Estimated by a model fitted to DFT

- 4H-SiC (P63mc), Ga on C's site next to N on C's site: estimated HSE06 pair binding energy for (Ga$_{C}$-N$_{C}$)$^{0}$ from Ga$_{C}^{1-}$ + N$_{C}^{1+}$ (energy released on pairing) 0.72 eV
- α-quartz SiO$_2$, zinc–fluorine defect pair (Zn$_{Si}$–F$_{i}$): ML-estimated HSE06 (remark: shallow levels aren't counted) transition level ε(0/1+) measured from the VBM 0.68 eV